| crystal | symmetry | method | mass per unit volume [g/cm³] |
|---|---|---|---|
| Be$_{3}$V$_{2}$Si | No. 63 | ML-r²SCAN | 4.25 |